Neural-network predictions for materials that may not exist.

ML-r2SCAN+rVV10, quasi-harmonic to first order run on Li6Zn2CuSb3 [P4/mmm] finished: average linear CTE at 300 K (r2SCAN) = 28.0 ppm/K
ML-r2SCAN+U run on MnTiTeO₆ (112̄2) [P3̄1c] finished: ionization energy = 6.55 eV